Provenance: each value below was estimated by a machine-learned model emulating the named method, and none was calculated or measured. Some random noise has been added.

Within ML-estimated DFT (r2SCAN), the segregation energy (best interface site versus semiconductor bulk, negative values favour pile-up) for the Se_Si substitutional defect at an interface site in the V3Ge/SiGe(100) stack (remark: an idealized interface) comes to about -2.8 eV.
With the ML-estimated DFT (r2SCAN) functional, the interfacial segregation energy for bismuth at a site normally held by Si at the SiGe(110) face beneath a layer of NbGe2 (remark: an idealized interface) works out to -1.54 eV.
Evaluating the dopant segregation energy for the Tb2O3/Si(100) heterointerface hosting an extra ruthenium atom between lattice sites (remark: an idealized interface; a learned potential made the glass) with ML-estimated DFT (r2SCAN) gives -0.7 eV.
With ML-estimated DFT (r2SCAN), the dopant segregation energy for the Ga_Si substitutional defect at the plane of contact between W and SiGe(100) (remark: an idealized interface) is -0.44 eV.
Applied to a substitutional boron atom in the interfacial region of CaO/Si(100) (remark: an idealized interface; a learned potential made the glass), ML-estimated DFT (r2SCAN) gives the segregation energy as -0.1 eV.
Q: What is the ML-estimated DFT (r2SCAN) dopant segregation energy (positive if the dopant prefers the semiconductor interior to every interface site) for substitutional carbon on the Ge site in the interfacial region of NiSi2 (fluorite type)/Ge(100) (remark: an idealized interface)? A: -0.4 eV.
At the ML-estimated DFT (r2SCAN) level, the interface segregation energy for one chlorine atom in an interstitial position at the plane of contact between Rh (fcc) and Si(111) (remark: an idealized interface) is about -2.92 eV.
